Surrogate-model predictions for real and hypothetical materials (not simulated directly):

tetragonal Ba₂HfSe₄ (barium hafnium selenide) (I4/mmm), selenium diffusion via vacancies, ion charge: -2, path: the easiest; ML-HSE06 on a learned potential's paths; migration energy 0.7 eV
amorphous Sn0.8Lu0.2S1.9 on GaN; ML-r2SCAN with hybrid band edges (remark: a learned potential made the glass; this method failed a lab check); conduction band offset (barrier for electrons) 0.1 eV
PdS₂ homobilayer; ML-r2SCAN+rVV10 (remark: this method failed a lab check); work of adhesion 0.40 J/m^2
Hf6TiGe9Rh6N3 (Cm); ML-r2SCAN; shear elastic modulus 72 GPa